Learned estimates of DFT results for possibly hypothetical materials.

Calculations on HfMgCuSi2Ni (R3, No. 146) with ML-DFT (r2SCAN) yield a bulk modulus of 135 GPa.

With ML-DFT (r2SCAN), we obtain for Gd2InSbO7 (P212121, No. 19) a bulk modulus of 162 GPa.